amorphous Al70Y21Hf9 oxide was studied in ML-r2SCAN+rVV10 (remark: a learned potential made the glass), where its Young's modulus equals 139 GPa. K2Se (potassium selenide) (space group No. 62) was studied in ML-r2SCAN, where its estimated band gap equals 2.6 eV. amorphous Ti36Se50S9Sb5 was studied in ML-r2SCAN+rVV10 (remark: a learned potential made the glass), where its volumetric mass density equals 4.5 g/cm³. Within ML-r2SCAN, the (001) Cr3MnB4 surface (space group No. 25) is found to have a γ_surf of 2.9 J/m2. Within ML-r2SCAN, a single Ag ↔ Ti site swap in Ti2Ag3 (space group No. 64) (charge: 0) is found to have a site-exchange energy for two neighboring atoms of 0.9 eV. the TiN(001)/MoSi-terminated Mo3Si(001) interface was studied in ML-r2SCAN+rVV10 (remark: this method failed a lab check), where its ideal work of separation equals 2.3 J/m2. Within ML-r2SCAN with HSE06's shift, amorphous P47Al35Y18 oxynitride with 10% N (remark: a learned potential made the glass; this method failed a lab check) is found to have an estimated Tauc gap of 6.0 eV. The (110) surface of Sc2MoSi (space group Ama2) was studied in ML-r2SCAN, where its γ_surf equals 1.4 J/m2. a-Sn14Ge16Sb35Se35 (at.%) was studied in ML-r2SCAN (remark: a learned potential made the glass), where its static relative permittivity εr equals 36. Within ML-DD-RSH-CAM, Mn_{Al} in K3Al2As3 (space group No. 11) (remark: further charges may be stable) is found to have an ε(0/-) − Ev of 0.5 eV. Within ML-r2SCAN, Gd3Si5 on c-BN(001) is found to have a specific interface energy γi of 3.1 J/m2. the Na(110)/β-gallia-type Al2O3(100) interface was studied in ML-r2SCAN+rVV10 (remark: this method failed a lab check), where its ideal work of separation equals 0.3 J/m2. K2Sm2W7Se10S16 (space group No. 166) (at a temperature of 300 K) was studied in ML-r2SCAN+rVV10, where its lattice thermal conductivity without isotope scattering equals 0.8 W m-1 K-1. Va_{Pd}^0 in Rb2PdPt (space group No. 11) (Pd-rich) was studied in ML-r2SCAN, where its formation enthalpy equals 0.5 eV. Pr3PdTe (space group P21/m) was studied in ML-r2SCAN, where its shear modulus of elasticity equals 21 GPa. the Zr5Ge3–Si(110) interface was studied in ML-r2SCAN with HSE06 band edges (remark: this method failed a lab check), where its φBn equals 0.3 eV. amorphous K48Si35W9Ga8 oxide was studied in ML-r2SCAN+rVV10 (remark: a learned potential made the glass), where its formation energy E_f equals -2.6 eV per atom. ScHfTaO6 (space group No. 102) (at a temperature of 300 K) was studied in ML-r2SCAN, where its lattice thermal conductivity without isotope scattering equals 10 W m-1 K-1. C14H28CuN2O12S2 (space group No. 2) was studied in ML-r2SCAN+rVV10, where its valence-band hole effective mass equals 17 m_0. Within ML-HSE06+SOC, Al0.0625Ga0.9375P0.5Sb0.5/Ge on Si0.6875Ge0.3125(001) (remark: this method failed a lab check) is found to have a ΔEc (second layer relative to the first layer) of 0.0 eV. Bi_{i} in AcBi3Se6 (space group No. 11) was studied in ML-r2SCAN+rVV10 with HSE06 band edges (remark: further charges may be stable), where its ε(+/0) − Ev equals 1.5 eV. monolayer Bi2Te3 on Fe(110) was studied in ML-r2SCAN+rVV10 with HSE06 band edges (remark: this method failed a lab check), where its φBn equals -0.7 eV. Within ML-r2SCAN with HSE06's shift, a-HfO2–SiO2–B2O3 (58.3 mol% HfO2, 37.5 mol% SiO2, 4.2 mol% B2O3) (remark: a learned potential made the glass; this method failed a lab check) is found to have an estimated Tauc gap of 5.9 eV. Mg3CdS4 (space group No. 215) was studied in ML-r2SCAN+rVV10, where its shear modulus of elasticity equals 20 GPa.